formula & symmetry & theory & wavelength (dip in reflectance) [nm] \\
\hline
Hf$_2$AlPt$_5$ & Pbam, No. 55 & ML-r2SCAN & 534 \\
TbHf$_3$Tc$_2$Ru$_6$ & I4/mmm, No. 139 & ML-r2SCAN & 450 \\
HfMgRuIr & C2/m, No. 12 & ML-r2SCAN & 425 \\
La$_5$PtAl$_{19}$ & I4mm, No. 107 & ML-r2SCAN & 462 \\
Ba2FeP3 & Fmmm & ML-r2SCAN & 498 \\
YCu2Zn4 & P42/mnm & ML-r2SCAN & 458 \\
La$_5$Ni$_4$Al & P4/mmm, No. 123 & ML-r2SCAN & 622 \\
Y$_8$Mg$_3$Sc$_4$SnS$_{16}$ & P3m1, No. 156 & ML-r2SCAN & 469 \\
Pt$_2$SbSe$_4$ & I4$_1$/a, No. 88 & ML-r2SCAN & 611 \\
Y$_2$Zr$_7$ & R$\bar{3}$m, No. 166 & ML-r2SCAN & 599 \\
Cu$_3$Sn$_4$ & C2/m, No. 12 & ML-r2SCAN & 578 \\
V5SbTe4 & I4/m & ML-r2SCAN+rVV10 & 559 \\
ordered NiIn$_{0.5}$Al$_{1.5}$ & P4/mmm, No. 123 & ML-r2SCAN & 521 \\
YMn3C2 & P6/mmm & ML-r2SCAN & 453 \\
Y2CaPt5Si2 & P4/mbm & ML-r2SCAN & 453 \\
Mn$_3$Co$_5$NiW & P$\bar{3}$m1, No. 164 & ML-r2SCAN & 558 \\